Estimates from a network trained on simulations for real and hypothetical materials:

Formula	Space group	Functional	Density [g/cm³]
SrTeO₂(SO₄)	P2₁/c	ML-r2SCAN+rVV10	4.39